formula & space group & functional & Drude plasma energy (maximum over directions) [eV] \\
\hline
YZnNi2Ga4 & R-3m & ML-r2SCAN meta-GGA & 5.89 \\
SrAg5In2 & Immm & ML-r2SCAN meta-GGA & 6.07 \\